Surrogate-model predictions

crystal  space group  system  method  migration barrier [eV]
bixbyite In2O3  -  P–vacancy pair moving on the In sublattice, q=-1  ML-estimated r2SCAN  2.71
rhombohedral YOF  -  P_i diffusion, q=+3  estimated r2SCAN  1.58
Sc2O3  Ia-3  N migration by the interstitial mechanism, bixbyite, charge -1  surrogate HSE06  1.64
Ir  Fm-3m  Sr migration by the vacancy mechanism, fcc, on Ir's site, paired with a vacancy of Ir  ML-predicted r2SCAN  2.68
bcc W  -  N–vacancy pair moving on the W sublattice  ML-predicted r2SCAN  1.91
diamond-cubic Ge  -  Sn–vacancy pair moving on the Ge sublattice, q=-2  ML-estimated r2SCAN  1.17
tetragonal ZrO2  -  Au_i diffusion, q=+2  surrogate r2SCAN  1.97
rutile TiO2  -  Al_i diffusion, q=+1  estimated HSE06  1.31
MgO  Fm-3m  I migration by the vacancy mechanism, rock-salt, on O's site, paired with a vacancy of O, charge +1  ML-estimated HSE06  4.53
4H-SiC  -  N_i diffusion, q=+3  estimated HSE06  1.82
BAs  F-43m  Ta migration by the interstitial mechanism, zinc-blende, charge +2  ML-estimated HSE06  2.67
zinc-blende ZnSe  -  Mo_i diffusion, q=+2  ML-predicted r2SCAN  0.97
hexagonal La2O3  -  Se–vacancy pair moving on the O sublattice, q=0  ML-estimated r2SCAN  2.73
fcc Ag  -  Nb–vacancy pair moving on the Ag sublattice  surrogate r2SCAN  0.64
β-Ga2O3  -  Sc_i diffusion, q=+3  ML-HSE06  0.84
zircon-type HfSiO4  -  I–vacancy pair moving on the O sublattice, q=+3  ML-r2SCAN  3.03
GeO2  P42/mnm  Y migration by the interstitial mechanism, rutile, charge +3  surrogate HSE06  1.09
cuprite Cu2O  -  Pd_i diffusion, q=0  surrogate r2SCAN  0.61
Al2O3  C2/m  C migration by the interstitial mechanism, θ-phase, charge +2  estimated HSE06  1.36
rhombohedral LaAlO3  -  Fe_i diffusion, q=+2  estimated r2SCAN  2.07
ordered crystalline InGaZnO4  -  H_i diffusion, q=-1  estimated r2SCAN  0.96
diamond-cubic C  -  vanadium–vacancy pair moving on the C sublattice, q=-1  ML-r2SCAN  7.81
polar orthorhombic HfO2  -  C_i diffusion, q=+2  surrogate r2SCAN  1.11
InP  F-43m  Pt migration by the interstitial mechanism, zinc-blende, charge +1  ML-r2SCAN  0.64